{"formula": "V3Si on AlN(0001)", "xc": "ML-r2SCAN with HSE06 band edges", "remark": "this method failed a lab check", "electron barrier [eV]": 2.2}
{"formula": "ZrAg on BAs(001)", "xc": "ML-r2SCAN with HSE06 band edges", "remark": "this method failed a lab check", "electron barrier [eV]": 1.1}
{"formula": "TiN on BP(110)", "xc": "ML-r2SCAN with HSE06 band edges", "remark": "this method failed a lab check", "electron barrier [eV]": 1.3}
{"formula": "HfOs on AlGaAs2(110)", "xc": "ML-r2SCAN with HSE06 band edges", "remark": "this method failed a lab check", "electron barrier [eV]": 0.7}
{"formula": "PdSn4 on Ge(111)", "xc": "ML-r2SCAN with HSE06 band edges", "remark": "this method failed a lab check", "electron barrier [eV]": 0.7}
{"formula": "PdTe2 on GaN(10-10)", "xc": "ML-r2SCAN with HSE06 band edges", "remark": "this method failed a lab check", "electron barrier [eV]": 1.2}
{"formula": "ScSb on Si(110), with segregated Se", "xc": "ML-r2SCAN with HSE06 band edges", "remark": "this method failed a lab check", "electron barrier [eV]": 0.4}
{"formula": "TaRu on diamond(001)", "xc": "ML-r2SCAN with HSE06 band edges", "remark": "this method failed a lab check", "electron barrier [eV]": 4.2}
{"formula": "MoN on InAlAs2(001)", "xc": "ML-r2SCAN with HSE06 band edges", "remark": "this method failed a lab check", "electron barrier [eV]": 0.6}
{"formula": "NiBi2 on InAlAs2(001)", "xc": "ML-r2SCAN with HSE06 band edges", "remark": "this method failed a lab check", "electron barrier [eV]": 0.6}
{"formula": "Zr3Co on InP(110)", "xc": "ML-r2SCAN with HSE06 band edges", "remark": "this method failed a lab check", "electron barrier [eV]": 0.3}
{"formula": "HfGe on GaN(10-10)", "xc": "ML-r2SCAN with HSE06 band edges", "remark": "this method failed a lab check", "electron barrier [eV]": 0.6}
{"formula": "CoSn2 on 4H-SiC(000-1)", "xc": "ML-r2SCAN with HSE06 band edges", "remark": "this method failed a lab check", "electron barrier [eV]": 1.6}
{"formula": "Ga on SiGe(001)", "xc": "ML-r2SCAN with HSE06 band edges", "remark": "this method failed a lab check", "electron barrier [eV]": 0.8}
{"formula": "PdSb on Si(001), with As segregated at the interface", "xc": "ML-r2SCAN with HSE06 band edges", "remark": "this method failed a lab check", "electron barrier [eV]": 0.4}
{"formula": "HfPd3 on GaAs(110)", "xc": "ML-r2SCAN with HSE06 band edges", "remark": "this method failed a lab check", "electron barrier [eV]": 0.6}
{"formula": "Ca2In on AlN(000-1)", "xc": "ML-r2SCAN with HSE06 band edges", "remark": "this method failed a lab check", "electron barrier [eV]": 2.4}
{"formula": "PtSn4 on α-Ga2O3(0001)", "xc": "ML-r2SCAN with HSE06 band edges", "remark": "this method failed a lab check", "electron barrier [eV]": 1.4}
{"formula": "AuCu3 on 4H-SiC(000-1)", "xc": "ML-r2SCAN with HSE06 band edges", "remark": "this method failed a lab check", "electron barrier [eV]": 1.4}
{"formula": "YH2 on GaP(001)", "xc": "ML-r2SCAN with HSE06 band edges", "remark": "this method failed a lab check", "electron barrier [eV]": 0.8}
{"formula": "Sc3CoC4 on InP(001)", "xc": "ML-r2SCAN with HSE06 band edges", "remark": "this method failed a lab check", "electron barrier [eV]": 0.1}
{"formula": "La4Rh3 on Ge(111)", "xc": "ML-r2SCAN with HSE06 band edges", "remark": "this method failed a lab check", "electron barrier [eV]": 0.4}
{"formula": "Zr3Si2 on SiGe(001)", "xc": "ML-r2SCAN with HSE06 band edges", "remark": "this method failed a lab check", "electron barrier [eV]": 0.5}
{"formula": "IrGa on CdS(10-10)", "xc": "ML-r2SCAN with HSE06 band edges", "remark": "this method failed a lab check", "electron barrier [eV]": 0.3}